Calculated results with some random noise added

| Formula | Symmetry | System | Functional | Remark | Result |
|---|---|---|---|---|---|
| alpha-GaN | - | nearest-neighbor pair of F substituting for N and As substituting for N | approximate HSE06 | - | neutral-state association energy 1 eV |
| HfZrO4 | Pc | N at a site normally held by O adjacent to the Ti_Hf substitutional defect, an ordered alloy | approximate HSE06 | - | complex binding energy for total charge -1 0.29 eV |
| monoclinic Ga2O3 | - | single Ga interstitial directly beside the C-on-O substitution | approximate HSE06 | C_O–Ga_i(+7) may not be converged; C_O–Ga_i(+6) may not be converged | thermodynamic +7/+6 level above the valence band 1.38 eV |
| bulk 2H-MoS2 | - | F on S's site next to a vacancy of S | approximate HSE06 | - | fixed-charge binding energy (q = 0) 0.29 eV |
| α-Al2O3 | R-3c | Zr in place of one Al atom | approximate HSE06 | - | 0/-1 level relative to the VBM 7.74 eV |
| h-BN | P63/mmc | B_N-V_N pair | approximate HSE06 | - | binding energy (positive if they attract) (B_N(0) + v_N(0) → B_N–v_N(0)) 2.14 eV |
| SiC | F-43m | Ar in interstitial configuration, q = 0, 3C | approximate HSE06 | - | migration barrier (in all three dimensions) 1.9 eV |
| bixbyite In2O3 | - | complex of substitutional Hf on the In sublattice and an O interstitial | approximate HSE06 | - | binding energy for E_F pinned at mid-gap 0.55 eV |